- Li4HfS4 in I-42m: ML-hybrid DFT (HSE06) ion-clamped dielectric constant 3.70
- Si–Al–O–N glass (24.7 at.% Si, 15.1 at.% Al, 36.7 at.% O and 23.5 at.% N): ML-DFT (r2SCAN) (remark: a learned potential made the glass) energy of formation (E_form) -2.18 eV atom⁻¹
- Mg2CoF6 in R3: ML-hybrid DFT (HSE06) estimated VBM–CBM gap 5.27 eV
- Ti27Bi11Sb5S3 in P-3m1: ML-rev-vdW-DF2 estimated VBM–CBM gap 0.00 eV
- Zr–Nb–Ti–O glass (22.9 at.% Zr, 6.5 at.% Nb, 2.9 at.% Ti and 67.7 at.% O): ML-DFT (r2SCAN) (remark: a learned potential made the glass) zero-frequency dielectric constant 24.3
- FeSi4P4 in P1, N atom occupying a P lattice site (NP): an ML model of the study of a defect (r2SCAN+rVV10, against HSE06's band edges, with one trapped carrier's self-interaction removed) (remark: further charges may be stable) energy of formation of the defect with the Fermi energy at the gap centre, in the growth limit that favours it 1.94 eV
- LuCoTe in F-43m, (110) surface: ML-r2SCAN+rVV10 valence band maximum below the vacuum level 3.48 eV
- (001) strontium dibromide surface in Pnma, from the bulk band edges: ML-r2SCAN+rVV10 valence band maximum below the vacuum level 6.69 eV
- bilayer PtNi3 (space group 151): ML-r2SCAN+rVV10 (remark: this method failed a lab check) interlayer separation energy 0.426 J/m2
- Ta2TiAlNiO9 in P-1, missing O atom (VO): an ML model of the study of a defect (r2SCAN, against HSE06's band edges) (remark: further charges may be stable) energy of formation of the defect with the Fermi energy at the gap centre, in the growth limit that favours it 2.59 eV
- LaZn11Fe28Co12 in P4mm: ML-DFT (r2SCAN) plasma frequency ωp 4.17 eV
- (011) IrTeI surface in P21/m: ML-r2SCAN+rVV10 γ_surf 0.38 J/m2